Machine-learning estimates, not calculations

Crystal; Symmetry; Case; Method; Remark; Result
Si; -; complex formed by chlorine in an interstitial position and vanadium in an interstitial position; ML-estimated HSE06; -; association energy (energy cost of separating the pair) for (Clᵢ-vanadiumᵢ)•• formed from Clᵢ• + vanadiumᵢ• 0.53 eV
α-Al₂O₃; R3̄c; complex formed by a lanthanum-on-aluminum substitution and a scandium-on-aluminum substitution; estimated HSE06; shallow levels aren't counted; (+2/+1) double donor level above the valence band 0.34 eV
monoclinic ZrO₂; P2₁/c; complex formed by the oxygen vacancy and nickel in an interstitial position; ML-HSE06; shallow levels aren't counted; (−1/−2) double acceptor level above the valence band 5 eV
HfO2; Pca21; N migration by the interstitial mechanism, polar orthorhombic, charge +5; surrogate HSE06; -; migration barrier 1.06 eV